| Compound | Symmetry | Method | Result |
|---|---|---|---|
| Ga2IrNi4O10Sr | R-3c | ML-r²SCAN | orientation-averaged linear expansion coefficient α(300 K) 8.0 ppm/K |
| O5SiSn2Zn | P21 | ML-r²SCAN | orientation-averaged linear expansion coefficient α(300 K) 10.1 ppm/K |
| O3SrV | Cmcm | ML-r2SCAN, quasi-harmonic to first order | direction-averaged linear expansion coefficient α_L(300 K) computed with the r2SCAN functional 6.5 ppm/K |
| VB | Cmcm | ML-r²SCAN | orientation-averaged linear expansion coefficient α(300 K) 5.2 ppm/K |